Surrogate-model predictions for possibly hypothetical materials (not first-principles results).

compound & space group & case & method & remark & result \\
\hline
Ag2InGaSe4 & I-4 & - & ML-r2SCAN+rVV10 & - & mean lattice thermal conductivity with one isotope of each element at 300 K by the Boltzmann equation in r2SCAN 0.58 W/(m K) \\
ThYSb$_2$ & R$\bar{3}$m & - & ML-r2SCAN & - & bulk modulus 72 GPa \\
non-crystalline PbO–BaO (86 mol% PbO, 14 mol% BaO) & - & - & ML-r2SCAN+rVV10 & a learned potential made the glass & formation energy -1.41 eV/atom \\
ZnTcF6 & R-3 & Eu on Tc's site & ML-r2SCAN with HSE06 band edges & further charges may be stable & transition level above valence band (+1/0) 1.29 eV \\
CdHg$_3$K$_8$P$_4$ & Pm$\bar{3}$m & - & ML-r2SCAN+rVV10 & - & shear modulus 14.0 GPa \\
Ac$_2$IF$_5$ & Immm & - & ML-r2SCAN & - & hole mass 1.99 m_e \\
Zr$_5$Si$_3$ & P6$_3$/mcm & Si–Zr exchange defect, charge: 0 & ML-r2SCAN & - & energy to exchange two nearby atoms 5.01 eV \\
CdPt$_4$BaB$_2$ & I$\bar{4}$2m & - & ML-r2SCAN & - & plasma frequency 3.46 eV \\
BeAl2GeSe4S & P1 & - & ML-r2SCAN & - & bulk modulus 43.1 GPa \\
IrRu$_2$Hf$_3$ (110) surface & P4/mmm & - & ML-r2SCAN & - & work function 4.37 eV \\
non-crystalline Al$_{40}$P$_{30}$S$_{30}$ & - & - & ML-r2SCAN with HSE06's shift & a learned potential made the glass; this method failed a lab check & estimated Tauc gap 2.35 eV \\
non-crystalline (ZnO)$_{0.919}$(B$_2$O$_3$)$_{0.081}$ & - & - & ML-r2SCAN+rVV10 & a learned potential made the glass & formation energy -1.72 eV/atom \\
YGdPo$_2$ & R3m & - & ML-r2SCAN+rVV10 & - & energy of formation -1.26 eV per atom \\
non-crystalline (SnO$_2$)$_{0.702}$(ZnO)$_{0.234}$(Ga$_2$O$_3$)$_{0.064}$ & - & - & ML-r2SCAN+rVV10 & a learned potential made the glass & density 6.32 g/cm³ \\
P-6m2 WN(10-10) on P4/mmm CoPt(001) & - & - & ML-r2SCAN+rVV10 & this method failed a lab check & work of separation 3.27 J/m² \\
BeKCsBr$_4$ & P2$_1$/m & - & ML-r2SCAN+U+rVV10 & - & estimated band gap 5.10 eV \\
CdSnSe2 & Pnma & - & ML-r2SCAN & - & mean electron mass 0.35 electron masses \\
BF4 & C2/m & - & ML-r2SCAN+rVV10 & without LO-TO splitting & top optical phonon 1405 cm⁻¹ \\
Al$_2$SiO$_5$(101)–Au(111) interface & - & - & ML-r2SCAN+rVV10 with HSE06 band edges & - & electron barrier 3.43 eV \\
In$_{0.5625}$Al$_{0.4375}$P/In$_{0.1875}$Ga$_{0.8125}$As$_{0.3125}$P$_{0.6875}$ (substrate: Ge(110)) & - & - & ML-HSE06 + spin-orbit coupling & this method failed a lab check & hole barrier from the first layer into the second -0.39 eV \\
Zr2Pt2Cu5 & C2/m & - & ML-r2SCAN, quasi-harmonic to first order & - & mean linear thermal expansion at 300 K by r2SCAN 11.2 10⁻⁶/K \\
Au$_3$I$_8$Te$_2$ & P2$_1$/c & - & ML-r2SCAN & - & shear modulus 4.88 GPa \\
ZnMoO4 & P2/c & (11-1) surface & ML-r2SCAN+rVV10 & - & ionization potential 7.82 eV \\
MoN/α-Ga$_2$O$_3$(0001) Schottky contact & - & - & ML-r2SCAN with HSE06 band edges & this method failed a lab check & electron barrier 1.21 eV \\